Estimated by a model fitted to DFT

When a Mn interstitial next to a substitutional Si impurity at the Ga site (Mnᵢ–Si_{Ga}) in monoclinic gallium sesquioxide is calculated with estimated DFT-HSE06 (remark: shallow levels aren't counted), the (2+/+) double donor level above the valence band is 3.21 eV. We ran ML-estimated DFT-HSE06 on As on Si's site next to Sr on Si's site in 4H-SiC (P63mc) (remark: shallow levels aren't counted) and found that its (2+/+) double donor level above the valence band is 0.15 eV.